# Machine-learning estimates for known or invented materials

Q: What does ML-r²SCAN+rVV10 with HSE06 band edges give for the TiN(100)/HgCdO2(11-1) interface (remark: this method failed a lab check)?
A: The electron barrier height is -0.10 eV.

Task: estimate the ML-r²SCAN+rVV10 with HSE06 band edges result for the Nb3Se4(10-10)/YF3(010) interface (remark: this method failed a lab check).
Answer: electron barrier height 3.01 eV

Q: What does ML-r²SCAN+rVV10 with HSE06 band edges give for Pm-3m LaPb3(110) on I222 Ag2BaSnSe4(100) (remark: this method failed a lab check)?
A: The electron barrier height is 0.49 eV.

Task: estimate the ML-r²SCAN+rVV10 with HSE06 band edges result for the Pd(111)/BeSiN2(010) interface (remark: this method failed a lab check).
Answer: electron barrier height 3.96 eV

Task: estimate the ML-r²SCAN+rVV10 with HSE06 band edges result for Pm-3m TmTl(110) on I4/mmm Ca4As2O(101), fit 3 (remark: this method failed a lab check; 4f levels left out).
Answer: electron barrier height 0.42 eV

Task: estimate the ML-r²SCAN+rVV10 with HSE06 band edges result for the Ta(100)/trigonal Si3N4(10-10) interface (remark: this method failed a lab check).
Answer: electron barrier height 3.46 eV

Q: What does ML-r²SCAN+rVV10 with HSE06 band edges give for the Ru(0001)/TaON(111) interface (remark: this method failed a lab check)?
A: The electron barrier height is 0.66 eV.

Q: What does ML-r²SCAN+rVV10 with HSE06 band edges give for P4/mmm CoPt(001) on P-3m1 Ge2Sb2Te5(0001) (remark: this method failed a lab check)?
A: The electron barrier height is -0.01 eV.

Q: What does ML-r²SCAN+rVV10 with HSE06 band edges give for P6/mmm SrPd5(0001) on P63/m Si3N4(10-10) (remark: this method failed a lab check)?
A: The electron barrier height is 4.04 eV.

Q: What does ML-r²SCAN+rVV10 with HSE06 band edges give for the Mg(0001)/Nb2O5(001) interface (remark: this method failed a lab check)?
A: The electron barrier height is 0.21 eV.

Q: What does ML-r²SCAN+rVV10 with HSE06 band edges give for the Co2AlSi2(01-11)/Na2Te(110) interface (remark: this method failed a lab check)?
A: The electron barrier height is 0.83 eV.

Q: What does ML-r²SCAN+rVV10 with HSE06 band edges give for P63/mmc Zr2InN(0001) on I4/mmm Ca2ZnN2(001) (remark: this method failed a lab check)?
A: The electron barrier height is 0.76 eV.

Q: What does ML-r²SCAN+rVV10 with HSE06 band edges give for the Pt(110)/Y2SiO5(20-1) interface (remark: this method failed a lab check)?
A: The electron barrier height is 3.43 eV.

Task: estimate the ML-r²SCAN+rVV10 with HSE06 band edges result for the HfTe3(001)/Ba2TiO4(010) interface (remark: this method failed a lab check).
Answer: electron barrier height 4.77 eV

Task: estimate the ML-r²SCAN+rVV10 with HSE06 band edges result for the NbIr(100)/B4C(010) interface (remark: this method failed a lab check).
Answer: electron barrier height 2.26 eV

Task: estimate the ML-r²SCAN+rVV10 with HSE06 band edges result for the Au(111)/BaTe(100) interface (remark: this method failed a lab check).
Answer: electron barrier height 0.81 eV

Task: estimate the ML-r²SCAN+rVV10 with HSE06 band edges result for P63/mmc V2AlC(0001) on P63/mmc SrAgP(10-10) (remark: this method failed a lab check).
Answer: electron barrier height 0.97 eV

Task: estimate the ML-r²SCAN+rVV10 with HSE06 band edges result for Pm-3m LaZn(100) on Pnma YScO3(001) (remark: this method failed a lab check).
Answer: electron barrier height 2.24 eV

Task: estimate the ML-r²SCAN+rVV10 with HSE06 band edges result for the SmRh(100)/cubic SrZrO3(110) interface (remark: this method failed a lab check; 4f levels left out).
Answer: electron barrier height 1.08 eV

Q: What does ML-r²SCAN+rVV10 with HSE06 band edges give for the Bi4Se3(0001)/CaO(100) interface (remark: this method failed a lab check)?
A: The electron barrier height is 4.06 eV.

Q: What does ML-r²SCAN+rVV10 with HSE06 band edges give for Pnma SrRuO3(010) on Amm2 BaTiO3(010) (remark: this method failed a lab check)?
A: The electron barrier height is 0.80 eV.

Q: What does ML-r²SCAN+rVV10 with HSE06 band edges give for the PdCoO2(0001)/Mg4Nb2O9(0001) interface (remark: this method failed a lab check)?
A: The electron barrier height is 0.79 eV.

Task: estimate the ML-r²SCAN+rVV10 with HSE06 band edges result for Fm-3m Al(100) on F-43m TiNiSn(110) (remark: this method failed a lab check).
Answer: electron barrier height -0.07 eV

Q: What does ML-r²SCAN+rVV10 with HSE06 band edges give for the Ni5Ge3(100)/BaSrTi2O6(110) [perovskite (100)] interface (remark: this method failed a lab check)?
A: The electron barrier height is 0.37 eV.